tetragonal ordered Nd$_2$Te$_{0.5}$Se$_{2.5}$ in I$\bar{4}$, tetragonal
functional: ML-HSE06 hybrid DFT
remark: 4f levels left out
predicted electronic band gap: 1.70 eV

a-Si$_{0.9}$Ca$_{0.1}$O$_{1.9}$
functional: ML-r²SCAN+rVV10
remark: a learned potential made the glass
Young's modulus: 67 GPa

1L-GaSe in contact with Ru(10$\bar{1}$0)
functional: ML-r²SCAN+rVV10 with HSE06 band edges
remark: this method failed a lab check
n-type SBH: 0.97 eV

monoclinic Co1 Cu2 S2 Sb2 Sn1 in C2, monoclinic
functional: ML-r²SCAN+rVV10
compression modulus: 77 GPa

tetragonal ZrAl$_3$(001) deposited on cubic LiAlSi(110)
functional: ML-r²SCAN+rVV10 with HSE06 band edges
remark: this method failed a lab check
n-type SBH: 0.14 eV

orthorhombic Ba1 O7 P2 Pd1 in Pnma, orthorhombic
functional: ML-r2SCAN meta-GGA
average electron effective mass: 6.9 m_0

(010)-oriented triclinic Co1 Cu7 Ge8 surface in P$\bar{1}$, triclinic
functional: an ML model of the study of adsorption in HSE06+D4 (starting from r²SCAN's structures)
HSE06+D4 adsorption energy of hydrogen: -0.09 eV

Cu3GaAsTe3 in Pmn21
functional: ML-HSEsol
formation energy from the elements: -0.19 eV atom⁻¹

Zr$_3$Ga$_2$ deposited on ZnS(110)
functional: ML-r²SCAN with HSE06 band edges
remark: this method failed a lab check
n-type SBH: 1.03 eV

tetragonal As1 Ca1 Sn2 in P4/mmm, tetragonal
functional: ML-r²SCAN+rVV10
G-modulus: 23.6 GPa

orthorhombic Cu1 Pr1 Se3 Sr1 in Pnma, orthorhombic
functional: ML-r2SCAN meta-GGA
remark: 4f levels left out
predicted electronic band gap: 1.23 eV

hexagonal Cr3 Ge2 V3 in P6/mmm, hexagonal
functional: ML-r2SCAN meta-GGA
G-modulus: 113 GPa

orthorhombic P1 Sc3 Se2 in Immm, orthorhombic
functional: ML-HSE06 hybrid DFT
predicted electronic band gap: 0.00 eV

orthorhombic Al2 Ca1 O4 in Pmmn, orthorhombic
functional: ML-r²SCAN+U
predicted electronic band gap: 5.69 eV

(10$\bar{1}$)-oriented monoclinic Al1 Pr4 Te3 surface in P2/c, monoclinic
functional: an ML model of the study of adsorption in HSE06+D4 (starting from r²SCAN+rVV10's structures)
HSE06+D4 adsorption energy of sulfur: -2.39 eV

tetragonal Ge1 La2 Pd4 Zn3 in P$\bar{4}$m2, tetragonal
functional: ML-r2SCAN meta-GGA
ħω_p: 3.87 eV

CoAl(110) on Zr-ended CaZrO3(010) (orthorhombic perovskite structure)
functional: ML-r²SCAN+rVV10 with HSE06 band edges
n-type SBH: 2.20 eV

triclinic Cu1 Mg2 O8 P2 in P$\bar{1}$, triclinic
functional: ML-r2SCAN meta-GGA
effective mass of holes: 9.3 m_0

rhombohedral Co4 O12 Ta3 V3 in R$\bar{3}$c, rhombohedral
functional: ML-r2SCAN meta-GGA
predicted electronic band gap: 0.33 eV

a-Ti$_{0.86}$Y$_{0.14}$O$_{1.93}$
functional: ML-r2SCAN meta-GGA
remark: a learned potential made the glass
zero-frequency dielectric constant: 30.2

monoclinic Ce1 Ge1 O4 in C2/m, monoclinic
functional: ML-HSE06 hybrid DFT
static ε$_r$: 19.1

ScRh$_3$ deposited on Si(111), with Al segregation
functional: ML-r2SCAN meta-GGA
specific interfacial energy: -1.56 J/m²

tetragonal Nb1 Sc3 in I4/mmm, tetragonal, niobium–scandium anti-site defect pair, charge: 0
functional: ML-r2SCAN meta-GGA
formation energy of a close antisite pair: 0.70 eV

a-Si$_{0.8}$La$_{0.2}$O$_{1.9}$
functional: an ML model of a learned potential
mass density: 3.03 g/cm3